{"formula": "orthorhombic Cd₂GeAs₄(001)/hexagonal CdS(101̄0) heterostructure", "xc": "ML-r2SCAN+rVV10 with HSE06 band edges", "valence offset (film less substrate) [eV]": 1.46}
{"formula": "TaIr/GaSb(100) stack", "xc": "ML-r2SCAN", "interface energy [J/m²]": 1.10}
{"formula": "V4Te9As3Ru12", "sg": "C2/m", "case": "As migration by the interstitial mechanism, path: the easiest", "xc": "ML-r2SCAN on a learned potential's paths", "migration barrier [eV]": 0.91}
{"formula": "Hf2TiNiPd3As4", "sg": "Pm", "xc": "ML-r2SCAN", "plasma frequency [eV]": 0.88}
{"formula": "Zr₂MoRe₃ (213̄1) surface", "sg": "R3̄m", "xc": "ML-r2SCAN", "work function [eV]": 3.73}
{"formula": "LiPO₂", "sg": "C2/c", "xc": "ML-rev-vdW-DF2", "formation energy [eV per atom]": -1.95}
{"formula": "hexagonal TiB₂(0001) grown on hexagonal Mn₅Ge₃(101̄0)", "xc": "ML-r2SCAN+rVV10", "remark": "this method failed a lab check", "work of separation [J/m²]": 4.21}
{"formula": "Y(0001)/Zr-terminated CaZrO₃(010) interface", "xc": "ML-r2SCAN+rVV10 with HSE06 band edges", "electron barrier [eV]": 0.95}